1. AlTaO4 (aluminium tantalate) (#119), V_O defect, Δμ at the growth limit of lowest defect ΔHf: ML-r2SCAN with HSE06 band edges (remark: further charges may be stable) defect formation energy at mid-gap -0.9 eV
2. MgZn3S4 (R-3m), interstitial Si: an ML model of the study of a defect (r2SCAN, against HSE06's band edges) (remark: further charges may be stable) defect formation energy for a midgap Fermi level, minimized over the allowed atomic chemical potentials 2.7 eV
3. K2Cu3US5 (potassium copper uranium sulfide) (#63), Na_K defect, Δμ at the growth limit of lowest defect ΔHf: ML-r2SCAN with HSE06 band edges (remark: further charges may be stable) defect formation energy at mid-gap 0.2 eV
4. ZnSe (zinc(II) selenide) (#216), V_Zn defect, Δμ at the growth limit of lowest defect ΔHf: ML-r2SCAN with HSE06 band edges (remark: further charges may be stable) defect formation energy at mid-gap 1.0 eV
5. AlNbO3 (aluminum niobium oxide) (#8), Cu_i defect: an ML model of the study of a defect (r2SCAN, against HSE06's band edges) (remark: further charges may be stable) defect formation energy for a midgap Fermi level, minimized over the allowed atomic chemical potentials 3.8 eV
6. SrZn(CO3)F2 (#176), V_Zn defect, Δμ at the growth limit of lowest defect ΔHf: ML-r2SCAN with HSE06 band edges (remark: further charges may be stable) defect formation energy at mid-gap 0.2 eV
7. PbS (Fm-3m), interstitial Al: an ML model of the study of a defect (r2SCAN+rVV10, against HSE06's band edges) (remark: further charges may be stable) defect formation energy for a midgap Fermi level, minimized over the allowed atomic chemical potentials 1.3 eV
8. BeSiN2 (beryllium silicon nitride) (#33), N_i defect, Δμ at the growth limit of lowest defect ΔHf: ML-r2SCAN with HSE06 band edges (remark: further charges may be stable) defect formation energy at mid-gap 7.0 eV
9. AlN (aluminum nitride) (#225), Be_Al defect: an ML model of the study of a defect (r2SCAN, against HSE06's band edges, with one trapped carrier's self-interaction removed) (remark: further charges may be stable) defect formation energy for a midgap Fermi level, minimized over the allowed atomic chemical potentials 0.2 eV
10. CeC (cerium monocarbide) (#19), H_i defect: an ML model of the study of a defect (r2SCAN, against HSE06's band edges) (remark: further charges may be stable) defect formation energy for a midgap Fermi level, minimized over the allowed atomic chemical potentials 0.2 eV
11. YInO3 (yttrium indium oxide) (#185), Sn_In defect: an ML model of the study of a defect (r2SCAN, against HSE06's band edges) (remark: further charges may be stable) defect formation energy for a midgap Fermi level, minimized over the allowed atomic chemical potentials -0.9 eV
12. Cd4BeS5 (cadmium beryllium sulfide) (#82), Au_i defect, Δμ at the growth limit of lowest defect ΔHf: ML-r2SCAN with HSE06 band edges (remark: further charges may be stable) defect formation energy at mid-gap 1.5 eV